Estimates, from a fitted model

For each compound: ML-estimated volume per atom V₀ [Å³/atom]; ML-estimated thermal conductivity λ [W/(m K)]; ML-estimated melting point [K]; ML-estimated formation enthalpy [eV per atom]
CsHo3Ge2O8F2 15.05 2.0 1952 -3.18
apatite-type Sr5V3O12Br 15.96 1.9 1812 -3.04
KGaV2O7 14.32 2.1 1170 -2.34
GdSi2HgRu3 16.67 12 1697 -0.58
BaPb4 32.6 10 921 -0.40
CsWVO6 16.26 1.6 1247 -2.34
La0.42Sc0.58H3 9.27 4.6 1242 -0.56
VRhGe 14.42 9 1625 -0.50
GaN2S3Cl4 25.1 1.5 332 -0.33
RbFe2Mo3O12 16.45 2.7 1270 -1.94
Nd2SmP3PdRu2 18.83 7.1 1882 -1.25
SrBCrO4 11.50 3.6 1935 -2.85
Ba0.25Sr0.75PtF6 14.13 1.0 859 -2.58
PrAg3As2 20.5 1.1 1372 -0.53
K4SrTe3O12 15.33 1.7 1379 -1.81
CrCoP2 12.04 9 1537 -0.56
Li3NdGe3O9 12.03 2.7 1415 -2.42
Rh2Mn3Ge0.3Si2.7O12 10.64 3.4 1677 -2.25
Co2SiSe0.2O3.8 10.96 3.1 1628 -2.03
CeTiB14 8.61 26 2559 -0.48
TaMn4SiB2 10.82 13 1960 -0.47
Tl3GaTe3 32.2 0.40 792 -0.36
RbGe2Au4 21.9 10 908 -0.17
RbK2HoP2O8 15.14 1.5 1551 -2.94
Y0.73Lu0.27FeO3 11.42 4.1 1940 -2.85
PtFe2O4 10.95 7.4 1599 -1.38
Pd0.96Pt0.04Br2O6 14.96 3.0 503 -0.13
ScSb2S4Cl 23.5 1.0 975 -1.00
Zn0.8Fe0.2Se 22.7 3.8 1489 -0.76
AlBi4Cl4 32.5 0.59 592 -0.85
ErCu2O 13.90 28 1529 -1.38
Nd0.85Ce0.15LiSb2 24.9 11 1441 -0.96